1. MgZrF6 (magnesium hexafluorozirconate) [P21/c]: ML-r²SCAN shear modulus 32.2 GPa
2. Y6CO2N2 [C2/m]: ML-r²SCAN shear modulus 89 GPa
3. C4H2N5KO [P21/c]: ML-r²SCAN+rVV10 shear modulus 8.8 GPa
4. Zr2AsPS2 [Imm2]: ML-r²SCAN shear modulus 75 GPa